These calculated values have been blurred a little, so none is exact

A complex of phosphorus in place of one sulfur atom and tantalum substituting for molybdenum in bulk 2H-MoS2 was studied in approximate HSE06, where its binding energy (positive if they attract) (P_S(-1) + Ta_Mo(-1) + 2 h⁺ → P_S–Ta_Mo(0)) equals -0.17 eV.
Within approximate HSE06, the C_O-F_i pair in baddeleyite-type HfO2 (remark: C_O–F_i can rearrange into a lower defect; F_i can rearrange into a lower defect) is found to have a binding energy of the pair in charge state -3 of 0.17 eV.
Within approximate HSE06, the 1NN complex of Zn at a site normally held by Ga with S occupying one O site in monoclinic Ga2O3 is found to have a binding energy of the pair in charge state +1 of 1.65 eV.
B on C's site next to a vacancy of Si in 3C-SiC was studied in approximate HSE06 (remark: B_C–v_Si(0) can rearrange into a lower defect; v_Si can rearrange into a lower defect), where its binding energy (positive if they attract) (between neutral defects) equals 1.73 eV.
Within approximate HSE06, Y in place of one Hf atom beside Ti substituting for Hf in zircon-type HfSiO4 is found to have a binding energy (positive if they attract) (Ti_Hf(+1) + Y_Hf(0) → Ti_Hf–Y_Hf(+1)) of 0.35 eV.
Si replacing a Ge atom next to an Y_Ge substitution in α-quartz GeO2 was studied in approximate HSE06 (remark: Si_Ge–Y_Ge can rearrange into a lower defect; Y_Ge can rearrange into a lower defect), where its association energy for Si_Ge(0) + Y_Ge(0) → Si_Ge–Y_Ge(0) equals -0.39 eV.
Hf on the In sublattice as a nearest neighbour of interstitial O in InGaZnO4 (P2/m) (an ordered alloy) was studied in approximate HSE06, where its charge-conserving binding energy for Hf_In(+1) + O_i(-2) → Hf_In–O_i(-1) equals 0.98 eV.
Within approximate HSE06, cadmium substituting for gallium paired with phosphorus replacing a nitrogen atom in alpha-GaN (remark: Cd_Ga–P_N can rearrange into a lower defect) is found to have a binding energy (positive if they attract) (Cd_Ga(0) + P_N(0) → Cd_Ga–P_N(0)) of 1.04 eV.
Within approximate HSE06, substitutional F on the O sublattice beside a F atom occupying an O site in Hf0.5Zr0.5O2 in hafnia's polar orthorhombic form, with Hf and Zr in alternate (001) planes is found to have a pair binding energy (F_O(-1) + F_O(-1) → F_O–F_O(-2)) of 0.53 eV.
The nearest-neighbour pair of O at an interstitial site and substitutional Nb on the Zr site in monoclinic ZrO2 (P21/c) was studied in approximate HSE06, where its neutral-state association energy equals 1.19 eV.
C on the O sublattice and a single As atom replacing Si on neighbouring sites in α-quartz SiO2 was studied in approximate HSE06 (remark: As_Si–C_O(+1) can rearrange into a lower defect; As_Si–C_O can rearrange into a lower defect), where its association energy for As_Si(+1) + C_O(0) → As_Si–C_O(+1) equals 1.78 eV.
Nitrogen replacing a germanium atom paired with a Sb_Ge substitution in germanium was studied in approximate HSE06, where its complex binding energy with E_F at the conduction band's bottom equals 1.06 eV.
A complex of a Ge_Al substitution and a N atom at an interstitial site in wurtzite AlN was studied in approximate HSE06, where its reaction energy gain for Ge_Al(+1) + N_i(0) → Ge_Al–N_i(+1) equals 0.47 eV.
A nearest-neighbor pair of an O atom at an interstitial site and substitutional Hf on the Y sublattice in bixbyite Y2O3 was studied in approximate HSE06, where its charge-conserving binding energy for Hf_Y(+1) + O_i(+1) → Hf_Y–O_i(+2) equals -0.36 eV.
B on N's site next to Si on B's site in bulk hexagonal BN was studied in approximate HSE06, where its fixed-charge binding energy (q = -1) equals 2.3 eV.
Within approximate HSE06, the F_O substitutional defect in the first coordination shell of a vacant Be site in wurtzite BeO is found to have a stabilization energy of the pair in F_O(+1) + v_Be(-1) → F_O–v_Be(0) of 2.09 eV.
The Al_Si-Ga_Si complex in silicon was studied in approximate HSE06, where its binding energy (positive if they attract) (between neutral defects) equals 0.73 eV.
The Li_Zn-V_Se pair in zinc-blende ZnSe (F-43m) was studied in approximate HSE06, where its binding energy (positive if they attract) (Li_Zn(-1) + v_Se(+2) → Li_Zn–v_Se(+1)) equals 0.95 eV.
Within approximate HSE06, the first-neighbour pair formed by F substituting for O and the O monovacancy in wurtzite ZnO (P63mc) is found to have a defect-pair binding energy for F_O(+1) + v_O(+2) → F_O–v_O(+3) of -1.03 eV.
Within approximate HSE06, the nearest-neighbour configuration of H at an interstitial site and Cl at a site normally held by S in zinc-blende ZnS (F-43m) is found to have a complex binding energy, Cl_S(+1) + H_i(-1) → Cl_S–H_i(0) of 0.75 eV.
Within approximate HSE06, Re on W's site next to a vacancy of Se in 2H-WSe2 (remark: the donor level of Re_W is probably too deep) is found to have a fixed-charge binding energy for Re_W(0) + v_Se(-1) → Re_W–v_Se(-1) of 0.63 eV.
The first-neighbour pair formed by substitutional Te on the As site and Be occupying one Ga site in zinc-blende GaAs was studied in approximate HSE06, where its binding energy with the Fermi level at the conduction band's bottom equals 0.29 eV.
The Al_In-Mg_In complex in bixbyite In2O3 was studied in approximate HSE06 (remark: the host may rearrange around Al_In–Mg_In(+2); the host may rearrange around Mg_In(+1)), where its complex binding energy for total charge +2 equals -0.05 eV.
Substitutional N on the O site paired with substitutional Hf on the La site at nearest-neighbour distance in hexagonal La2O3 was studied in approximate HSE06, where its binding energy when E_F lies at mid-gap equals 0.69 eV.